Values estimated by a neural network for known or invented materials (not calculations)

Formula & Theory & Remark & Work of interfacial separation per unit area [J m-2] \\
\hline
Li3PO4 (110) covered by Cu3Au (111) & ML-r²SCAN+rVV10 & this method failed a lab check & 0.51 \\
CuZn(110) on Zr-ended SrZrO3(010) (orthorhombic perovskite structure) & ML-r²SCAN+rVV10 & this method failed a lab check & 1.01 \\
rutile-structured SiO2 (100) covered by Pt (001) & ML-r²SCAN+rVV10 & this method failed a lab check & 0.41 \\
C-terminated Ti3AlC (001) covered by Pt3Sn (111) & ML-r²SCAN+rVV10 & this method failed a lab check & 3.66 \\
C-terminated MoC (0001) covered by W (110) & ML-r²SCAN+rVV10 & this method failed a lab check & 6.59 \\
YVO4 (100) covered by K (110) & ML-r²SCAN+rVV10 & this method failed a lab check & 0.73 \\
Cu2O (111) covered by Ru (0001) & ML-r²SCAN+rVV10 & this method failed a lab check & 2.68 \\
Mg2SiO4 (100) covered by Ni (001) & ML-r²SCAN+rVV10 & this method failed a lab check & 1.25 \\
Pt2Si (100) covered by Mo (110) & ML-r²SCAN+rVV10 & this method failed a lab check & 4.23 \\
NiSi (011) covered by Ir (001) & ML-r²SCAN+rVV10 & this method failed a lab check & 4.73 \\
LaInO3 (001) covered by Bi (0001) & ML-r²SCAN+rVV10 & this method failed a lab check & 0.46 \\
Sn-terminated Zr2SnC (0001) covered by CoAl (110) & ML-r²SCAN+rVV10 & this method failed a lab check & 2.80 \\
OsO2 (110) covered by CuAu (101) & ML-r²SCAN+rVV10 & this method failed a lab check & 1.63 \\
Rh(111) on Ta-ended Ta2B(001) (CuAl2 structure) & ML-r²SCAN+rVV10 & this method failed a lab check & 6.14 \\
Ni(111) on HfN(001) (rock salt structure) & ML-r²SCAN+rVV10 & this method failed a lab check & 3.69 \\
MoO2 (−101) covered by W (110) & ML-r²SCAN+rVV10 & this method failed a lab check & 3.02 \\
CoSi2 (111) covered by Cu3Au (111) & ML-r²SCAN+rVV10 & this method failed a lab check & 3.00 \\
LiYF4 (112) covered by Ba (110) & ML-r²SCAN+rVV10 & this method failed a lab check & 0.50 \\
LaPO4 (001) covered by TiAl (101) & ML-r²SCAN+rVV10 & this method failed a lab check & 1.03 \\
PdSi (111) covered by Os (0001) & ML-r²SCAN+rVV10 & this method failed a lab check & 3.84 \\
Pt(001) on RuSi(110) (caesium chloride structure) & ML-r²SCAN+rVV10 & this method failed a lab check & 4.53 \\
Cu(111) on LiGaO2(100) (β-NaFeO2 structure) & ML-r²SCAN+rVV10 & this method failed a lab check & 1.64 \\
Ba(110) on Si-ended Ti3SiC2(0001) (312 MAX structure) & ML-r²SCAN+rVV10 & this method failed a lab check & 2.14 \\
TiN(001) on LaScO3(100) (orthorhombic perovskite structure) & ML-r²SCAN+rVV10 & this method failed a lab check & 1.30 \\
Pb(111) on C(0001) (graphite structure) & ML-r²SCAN+rVV10 & this method failed a lab check & 0.37 \\
Al-terminated V2AlC (0001) covered by Ir (111) & ML-r²SCAN+rVV10 & this method failed a lab check & 4.94 \\
Mo2B (101) covered by Fe (110) & ML-r²SCAN+rVV10 & this method failed a lab check & 4.78 \\
α-cristobalite-structured SiO2 (111) covered by Re (0001) & ML-r²SCAN+rVV10 & this method failed a lab check & 0.93 \\
Pd(111) on Si-ended Mo5Si3(110) (W5Si3 structure) & ML-r²SCAN+rVV10 & this method failed a lab check & 4.02 \\
La2SiO5 (−101) covered by Al3Sc (111) & ML-r²SCAN+rVV10 & this method failed a lab check & 1.03 \\
Fe(110) on W-ended W2B(001) (CuAl2 structure) & ML-r²SCAN+rVV10 & this method failed a lab check & 5.48 \\
V2C (110) covered by Zr (0001) & ML-r²SCAN+rVV10 & this method failed a lab check & 4.25 \\